Compound & Theory & Remark & Unrelaxed W$_{ad}$ [J/m²] \\
\hline
Ru$_{3}$V deposited on amorphous ZrO$_{2}$ & ML-r2SCAN meta-GGA & a learned potential made the glass & 2.50 \\
Ni$_{3}$Sb deposited on amorphous ZrO$_{2}$ & ML-r2SCAN meta-GGA & a learned potential made the glass & 0.59 \\
Ca$_{3}$Au deposited on amorphous HfO$_{2}$ & ML-r2SCAN meta-GGA & a learned potential made the glass & 2.62 \\
Ga$_{3}$Cu deposited on amorphous SiO$_{2}$ & ML-r2SCAN meta-GGA & a learned potential made the glass & 0.11 \\
Ba$_{3}$Ni deposited on amorphous Al$_{2}$O$_{3}$ & ML-r2SCAN meta-GGA & a learned potential made the glass & 2.21 \\
crystalline IrC deposited on amorphous ZrO$_{2}$ & ML-r2SCAN meta-GGA & a learned potential made the glass & 1.97 \\
V$_{3}$Mo deposited on amorphous HfSiO$_{4}$ & ML-r2SCAN meta-GGA & a learned potential made the glass & 2.19 \\
Sb$_{3}$Zr deposited on amorphous Al$_{2}$O$_{3}$, with 7 O/nm² at the interface & ML-r2SCAN meta-GGA & a learned potential made the glass & 2.50 \\